## Pb0.5Ba0.5SnO3–SrHf0.25Zr0.75O3 heterointerface on PbSnO3(001)
an ML model of a dielectric-dependent hybrid + spin-orbit coupling results
remark: this method failed a lab check
valence band offset (Ba0.5Pb0.5SnO3 relative to SrZr0.75Hf0.25O3): 0.48 eV

## Pt3Te4 on 3C-SiC(110)
ML-r2SCAN with HSE06 band edges results
remark: this method failed a lab check
n-type Schottky barrier height: 0.59 eV

## Zn2Cd2SSe3 [C2], S vacancy, in the growth that favours it most
ML-r2SCAN+rVV10 with HSE06 band edges results
remark: further charges may be stable
energy of defect formation with the Fermi level at the gap centre: 1.41 eV

## KNa2(SH)3 [P2_1/m, monoclinic]
ML-r2SCAN+rVV10 results
predicted bandgap: 3.70 eV

## La7Ti4OsO21 [P3c1, trigonal]
ML-r2SCAN+U, with HSE06's ε∞ results
static dielectric constant ε0: 44.3

## CdAlAsTe(11-20) [R3m, rhombohedral]
ML-DFT-r2SCAN results
adsorption energy E_ads of H at the r2SCAN level: 0.50 eV

## Zr2AgSnPo4Te8 [P4/mmm]
ML-DFT-r2SCAN results
formation energy: -0.42 eV/atom

## RbNb4O5F [P4/mmm, tetragonal]
ML-DFT-HSE06 results
predicted bandgap: 0.00 eV